Machine-learning estimates, not calculations

We ran ML-predicted r2SCAN on the 0 state of interstitial Cr in 3C-SiC and found that its migration enthalpy is 3.2 eV.
We ran ML-predicted r2SCAN on Pd in interstitial configuration in charge state +2 in SiO2 in P3221 (α-quartz) and found that its migration energy is 0.58 eV.
When mobile interstitial Ta with charge +5 in AlN in P63mc (wurtzite) is calculated with ML-HSE06, the long-range migration barrier is 2.2 eV.
We ran ML-estimated HSE06 on Ru in interstitial configuration with charge +4 in HfO2 in Pca21 (polar orthorhombic) and found that its migration barrier is 2.89 eV.